compound; symmetry; case; method; remark; result
C11H16N6O6; P-1, #2; -; ML-r2SCAN+rVV10; -; electron density of states mass 8.5 m_e
ZnTePdPtO6; P-1; at 300 K; ML-r2SCAN; -; lattice thermal conductivity 6.5 W/(m K)
Ca3Pd8Bi; P3m1, #156; -; ML-r2SCAN; -; volume 18.8 Å³ per atom
BaCd2TeSe2O4; P3, #143; -; ML-r2SCAN; -; cohesive energy with spin-orbit coupling 3.56 eV/atom
KScSe2; R-3m; -; ML-r2SCAN+rVV10 shifted to the HSE06 gap; -; predicted onset above band gap 0.871 eV
Tl4Mn3TaS8; R-3m, #166; -; ML-r2SCAN; -; states at Fermi level with spin-orbit coupling 0.359 per eV per atom
Nb8Ge5C4Se6; P2/m, #10; -; ML-r2SCAN; -; interband ε2 (0.5 eV) 29.0
AlCu10NiSnAu2; Imm2, #44; -; ML-r2SCAN; -; interband ε2 (0.5 eV) 118
CrNi12Au3; P4/mmm, #123; -; ML-r2SCAN; -; magnetisation 0.289 T
C17H19IN2O; P-1, #2; -; ML-r2SCAN+rVV10; -; electron density of states mass 6.7 m_e
La4Ga2Sn5; P2/m, #10; -; ML-r2SCAN; -; density 6.87 g/cm³
LaPrCdCo2; Pmm2, #25; -; ML-r2SCAN; 4f moments left out; net moment 0.001 μB per atom